Surrogate-model predictions.

formula, space group, case, theory, remark, result
a-Si0.7Ho0.3O1.85/InAs, -, -, ML-r²SCAN with hybrid band edges, a learned potential made the glass; this method failed a lab check; 4f levels left out, conduction band discontinuity (Si0.7Ho0.3O1.85 minus InAs) 4.5 eV
tetragonal Pt2 S4 Th1, I41/a, (101) face, ML-r2SCAN, -, E_surf 0.9 J m⁻²
a-Hf0.6Sc0.4O1.8/4H-SiC, -, -, ML-r²SCAN with hybrid band edges, a learned potential made the glass; this method failed a lab check, conduction band discontinuity (Hf0.6Sc0.4O1.8 minus 4H-SiC) 0.8 eV
orthorhombic B1 Co1 Pt1, Pnma, -, ML-r2SCAN, -, B0 244 GPa
BaSiF6(10-10)/Ga3PO7(11-20) junction, -, -, ML-r²SCAN+rVV10 with HSE06 band edges, -, Ev(BaSiF6) - Ev(Ga3PO7) -2.2 eV
SnO2(100)/MoP(10-10), -, -, ML-r²SCAN+rVV10, this method failed a lab check, work per unit area to separate the interface into two free surfaces 1.4 J m⁻²
Ca2GeO4(101)/MgMoO4(010) junction, -, -, ML-r²SCAN+rVV10 with HSE06 band edges, -, Ev(Ca2GeO4) - Ev(MgMoO4) 0.6 eV
cubic Ba1 Rh4 Sc1, F-43m, -, ML-r2SCAN, -, predicted band gap 0.0 eV
Mo3Ta on an a-HfSiO4 substrate, -, -, ML-r2SCAN, a learned potential made the glass; this method failed a lab check, effective work function of the metal on the dielectric 4.1 eV
orthorhombic SnTe (tin telluride), Pnma, Sn-on-Te antisite (SnTe), ML-r²SCAN+rVV10 with HSE06 band edges, further charges may be stable, (0/−) defect level above the top of the valence band 0.2 eV
Pnnm In4Se3(100) on P63/mmc Ta4AlC3(0001), -, -, ML-r²SCAN+rVV10, this method failed a lab check, work per unit area to separate the interface into two free surfaces 2.6 J m⁻²
Fe4W3Al, Im-3m, -, ML-r2SCAN, -, modulus of rigidity (G) 100 GPa
NiO2, R-3m, -, ML-r²SCAN+U, -, static dielectric constant ε0 12
Ca2B7, Cmcm, "neutral Ca vacancy, Ca-rich", ML-r2SCAN, -, defect formation energy 3.3 eV
CoNiSi2, Ama2, -, ML-PBEsol, -, intrinsic resistivity at 300 K 19 uOhm cm
monoclinic Bi1 I3 O9, P21/c, O interstitial (O_i), ML-r²SCAN with HSE06 band edges, further charges may be stable, (+/0) defect level above the top of the valence band 1.3 eV